Approximate values from a learned model (not simulated directly)

We ran ML-r²SCAN+rVV10 on amorphous W30In70 alloy (remark: a learned potential made the glass) and found that its E is 66 GPa.
We ran ML-r²SCAN+rVV10 on amorphous Si37Ti29B21Ir13 oxide (remark: a learned potential made the glass) and found that its E is 61 GPa.
When amorphous 77Nb2O5-14Ga2O3-9K2O (mol%) is calculated with ML-r²SCAN+rVV10 (remark: a learned potential made the glass), the E is 61 GPa.
When amorphous 44B2O3-39.4Al2O3-16.5ZnO (mol%) is calculated with ML-r²SCAN+rVV10 (remark: a learned potential made the glass), the E is 85 GPa.